Formula	Space group	System	Functional	E_surf [J/m2]
Ti11N13	Fmmm	(100) surface	ML-r²SCAN	1.3
AuTiO4	P2/c	(110) surface	ML-r²SCAN	0.7
Ca2MgTeS6	P2_1/c	(100) surface	ML-r²SCAN	0.5
ZnSi2Zr3Ta2O16	P2_1	(22-1) surface	ML-r²SCAN	1.3